1. HfMgPd2 [Fm-3m]: ML-r2SCAN meta-GGA estimated band gap 0.0 eV
2. Ca2BeSbN [P21/m]: ML-r2SCAN+rVV10 estimated band gap 0.8 eV
3. Ti5AuMn4 [P-6m2]: ML-r2SCAN meta-GGA plasma frequency 3.0 eV
4. Be(0001) on Sr-terminated SrZrO3(101): ML-r2SCAN+rVV10 with HSE06 band edges electron barrier 1.8 eV
5. C8H12O4 [P-1]: ML-r2SCAN+rVV10 mean electron mass 3 m_e
6. MnIrZn2 [Fm-3m], (331) surface: ML-r2SCAN meta-GGA work function 4.4 eV
7. CaCrF5 [P213]: ML-r2SCAN+U and HSE06 static permittivity 5.5
8. Y4BiPTe2 [P2/m]: ML-r2SCAN+rVV10 plasma frequency 3.4 eV
9. Tm3In3Sn4 [I-43d]: ML-r2SCAN, quasi-harmonic to first order mean linear thermal expansion at 300 K by r2SCAN 17 10⁻⁶/K
10. InxGa1−xAs (x = 0.125)/ZnS1−xTex (x = 0.5625) heterojunction, pseudomorphic on Ge(110): ML-HSE06+SOC (remark: this method failed a lab check) hole barrier from the first layer into the second 0.4 eV
11. Zr3TaNb3NiBAs3 [Aea2], one boron and one tantalum atom with their lattice sites swapped, charge: 0: ML-r2SCAN meta-GGA energy to exchange two nearby atoms 4.6 eV
12. LaBO3 [Pna21]: ML-HSE06 hybrid DFT electronic permittivity 3.4
13. Ti3Co2Pt [P4/mmm]: ML-r2SCAN meta-GGA estimated band gap 0.0 eV
14. BiAlGe6O16 [Pmmn]: ML-r2SCAN meta-GGA hole mass 1.6 m_e
15. NaLi2ErO3 [P21/c]: ML-r2SCAN meta-GGA hole mass 2.9 m_e
16. AgZn2GaS4 [Pmn21]: ML-r2SCAN+rVV10 shear modulus 27 GPa